Machine-learning estimates, not calculations

formula	method	remark	interfacial work of separation [J/m2]
cubic Cu3NbS4(100) covered by cubic LaRh2(110)	ML-estimated r2SCAN+rVV10	this method failed a lab check: work of separation	2.03
hexagonal Ti(0001) covered by C15 MgCu2(110)	ML-estimated r2SCAN+rVV10	-	3.66
chalcopyrite-type CuPN2(101) covered by cubic CdSe(100)	ML-estimated r2SCAN+rVV10	-	1.4
monoclinic Cu2SnS3(010) covered by orthorhombic ScSi(010)	ML-estimated r2SCAN+rVV10	this method failed a lab check: work of separation	2.05
tetragonal AlGaAs2(112) [zincblende (110)] covered by tetragonal BaWO4(001)	ML-estimated r2SCAN+rVV10	-	0.63
Im-3m Mo(110) on P6/mmm YB2(11-20)	ML-estimated r2SCAN+rVV10	-	3.72
trigonal BaSb2O6(11-20) covered by cubic LaPt2(111)	ML-estimated r2SCAN+rVV10	this method failed a lab check: work of separation	3.42
Fm-3m YP(100) on F-43m SiC(110)	ML-estimated r2SCAN+rVV10	this method failed a lab check: work of separation	1.24